Estimates for ideal, clean interfaces

Fd-3m TiW(110) [bcc (110)] on Fd-3m ZrMo2(110) by ML-estimated r2SCAN+rVV10 -> ideal work of separation (W_sep) 4.6 J/m2
Fd-3m SrPd2(100) on Im-3m Li(110) by ML-estimated r2SCAN+rVV10 -> ideal work of separation (W_sep) 1.88 J/m2
interface between CuZn(110) and ZrO2-terminated BaZrO₃(001) (cubic perovskite structure) by ML-estimated r2SCAN+rVV10 (remark: this method failed a lab check: a work of adhesion's change between two substrates) -> separation work 0.99 J/m2
P4/nmm ZrS(001) on P213 RuGe(100) by ML-estimated r2SCAN+rVV10 (remark: this method failed a lab check: work of separation) -> ideal work of separation (W_sep) 1.55 J/m2
orthorhombic MgTi₂O₅(001) grown on monoclinic MgV₂O₆(001) by ML-estimated r2SCAN+rVV10 -> ideal work of separation (W_sep) 0.91 J/m2
cubic BaMoO₃(110) grown on hexagonal TaB₂(0001) by ML-estimated r2SCAN+rVV10 -> ideal work of separation (W_sep) 2.51 J/m2
face-centered cubic Au(111) grown on orthorhombic K₂SO₄(100) by ML-estimated r2SCAN+rVV10 (remark: this method failed a lab check: work of separation) -> ideal work of separation (W_sep) 0.3 J/m2
trigonal Tm₂O₂S(01-11) grown on α-GaF₃(01-12) by ML-estimated r2SCAN+rVV10 -> ideal work of separation (W_sep) 0.92 J/m2
interface between Ni(001) and MoB(110) (α-MoB structure) by ML-estimated r2SCAN+rVV10 (remark: this method has passed no lab check, and failed one on pairs that react) -> separation work 4.26 J/m2
orthorhombic Pt₂Ge₃(100) grown on monoclinic Ni₃Sn₄(001) by ML-estimated r2SCAN+rVV10 -> ideal work of separation (W_sep) 2.66 J/m2
cubic VH₂(111) grown on hexagonal NbSe₂(0001) by ML-estimated r2SCAN+rVV10 -> ideal work of separation (W_sep) 1.2 J/m2
cubic V₃Sn(100) grown on rhombohedral MgCN₂(01-12) by ML-estimated r2SCAN+rVV10 (remark: this method failed a lab check: work of separation) -> ideal work of separation (W_sep) 1.21 J/m2
face-centered cubic Al(100) grown on cubic CoSi₂(111) by ML-estimated r2SCAN+rVV10 -> ideal work of separation (W_sep) 2.32 J/m2
rhombohedral CaCN₂(01-12) grown on tetragonal SrWO₄(001) by ML-estimated r2SCAN+rVV10 -> ideal work of separation (W_sep) 0.72 J/m2
P63/mmc Ru(0001) on R-3 CaSnO3(0001) by ML-estimated r2SCAN+rVV10 (remark: this method failed a lab check: work of separation) -> ideal work of separation (W_sep) 0.81 J/m2
Fm-3m DyH2(111) on Fd-3m Ti2C(111) by ML-estimated r2SCAN+rVV10 -> ideal work of separation (W_sep) 2.94 J/m2
P4/mbm V3B2(110) on P-6m2 WN(10-10) by ML-estimated r2SCAN+rVV10 -> ideal work of separation (W_sep) 4.48 J/m2
tetragonal SnO₂(110) grown on chalcopyrite-type CuPN₂(110) by ML-estimated r2SCAN+rVV10 -> ideal work of separation (W_sep) 1.59 J/m2
B3 AlSb(111)B grown on rhombohedral NiTiO₃(0001) by ML-estimated r2SCAN+rVV10 -> ideal work of separation (W_sep) 1.82 J/m2
monoclinic NbAs₂(10-1) grown on hexagonal WN(0001) by ML-estimated r2SCAN+rVV10 -> ideal work of separation (W_sep) 3.14 J/m2
face-centered cubic Pt(111) grown on rhombohedral AlF₃(10-14) by ML-estimated r2SCAN+rVV10 (remark: this method failed a lab check: work of separation) -> ideal work of separation (W_sep) 0.5 J/m2
cubic TiN(100) grown on cubic SrTl(111) by ML-estimated r2SCAN+rVV10 -> ideal work of separation (W_sep) 0.96 J/m2
monoclinic Pt₅Se₄(001) grown on cubic GaAs(110) by ML-estimated r2SCAN+rVV10 (remark: this method failed a lab check: work of separation) -> ideal work of separation (W_sep) 0.74 J/m2
tetragonal BaS₃(100) grown on cubic KBr(100) by ML-estimated r2SCAN+rVV10 -> ideal work of separation (W_sep) 0.23 J/m2